Estimated by a model fitted to DFT

We ran estimated r2SCAN+rVV10 on rhombohedral Y2C(10-14) on top of grossite CaAl4O7(110) (remark: this method failed a lab check: work of separation) and found that its work of separation is 2.26 J/m².